Learned estimates of DFT results for known or invented materials (not simulated directly):

- CaRhF6 (calcium rhodium fluoride) in R-3, rhombohedral: ML-r²SCAN+U and HSE06 high-frequency dielectric constant 2.36
- La4Th3SnO14 in Fd-3m: ML-r2SCAN high-frequency dielectric constant 4.26
- CaAl4SnO9 in P-1: ML-r2SCAN high-frequency dielectric constant 3.06
- AgGaP2O7 in I-4c2, tetragonal: ML-r²SCAN+U and HSE06 high-frequency dielectric constant 2.82
- FeTcLaO6 (iron technetium lanthanum oxide) in P42nm, tetragonal: ML-HSE06 high-frequency dielectric constant 6.82
- RbGe2Bi2Se7 in P4/mmm, tetragonal: ML-r²SCAN and r²SCAN+rVV10 high-frequency dielectric constant 7.99
- Ga12RuO20 in P-1: ML-HSE06 high-frequency dielectric constant 3.85
- Fe5Cu6SiB2O18 in Pmc21, orthorhombic: ML-r²SCAN+U and HSE06 high-frequency dielectric constant 4.68